Machine-learning estimates, not calculations

| crystal | symmetry | system | functional | result |
|---|---|---|---|---|
| wurtzite ZnO | - | Lu on Zn's site next to Na on Zn's site | surrogate HSE06 | binding energy associated with Lu_Zn(+1) + Na_Zn(-1) → Lu_Zn–Na_Zn(0) 0.51 eV |
| β-Ga2O3 | - | Na substituting for Ga in the first coordination shell of an interstitial Li atom | estimated HSE06 | binding energy, neutral complex from neutral partners 3.94 eV |
| α-Al2O3 | R-3c | substitutional Zr on the Al site immediately neighbouring a single Fe atom replacing Al | ML-HSE06 | binding energy (positive if they attract) (Fe_Al(-1) + Zr_Al(0) → Fe_Al–Zr_Al(-1)) 0.84 eV |
| HfSiO4 | I41/amd, no. 141 | complex of a W dopant on a Si site and the vanadium interstitial | estimated DFT-HSE06 | binding energy (positive if they attract) (W_Si(0) + vanadium_i(0) → W_Si–vanadium_i(0)) 1.42 eV |
| polar orthorhombic HfO2 | - | interstitial Cu next to interstitial Cu | ML-predicted HSE06 | energy gain upon Cu_i(-1) + Cu_i(+1) → Cu_i–Cu_i(0) 0.87 eV |
| bixbyite In2O3 | - | interstitial Cu next to interstitial O | ML-predicted HSE06 | binding energy when E_F lies at the conduction band's bottom 1.35 eV |
| wurtzite GaN | P63mc | single Zn atom replacing Ga paired with one C atom in an interstitial position at nearest-neighbour distance | ML-estimated HSE06 | binding energy (positive if they attract) (between neutral defects) 2.7 eV |
| zinc-blende GaSb | - | Ge on Ga's site next to interstitial H | surrogate HSE06 | fixed-charge binding energy (q = +2) -0.2 eV |
| C-type Sc2O3 | - | complex of the O vacancy and Cl on the O sublattice at nearest-neighbour separation | surrogate HSE06 | complex binding energy for total charge 0 0.43 eV |
| bulk 2H-MoS2 | - | Y on the Mo sublattice adjacent to the Sn_Mo substitutional defect | ML-estimated HSE06 | binding energy (positive if they attract) (between neutral defects) 0.23 eV |
| quartz-type GeO2 | - | S_O-C_i pair | ML-HSE06 | association energy for S_O(0) + C_i(+2) → S_O–C_i(+2) 0.48 eV |
| c-BN | - | sodium on the boron site paired with niobium substituting for boron | estimated HSE06 | energy lowering upon pairing, Na_B(-2) + Nb_B(0) → Na_B–Nb_B(-2) 0.84 eV |
| diamond cubic Si | Fd-3m | S on Si's site next to interstitial Mn | ML-HSE06 | binding energy of the complex formed via S_Si(0) + Mn_i(0) → S_Si–Mn_i(0) 1.5 eV |
| cubic diamond (C) | - | O_C substitutional defect and a single In atom replacing C on neighbouring sites | surrogate HSE06 | binding energy, neutral complex from neutral partners 5.68 eV |
| 4H-SiC | - | Be_Si-Se_Si pair | estimated HSE06 | pair binding energy (Be_Si(-2) + Se_Si(+2) → Be_Si–Se_Si(0)) 2.04 eV |
| 2H-WS2 | P63/mmc | N-on-S substitution adjacent to an extra F atom between lattice sites | surrogate HSE06 | binding energy with pair and constituents neutral 0.23 eV |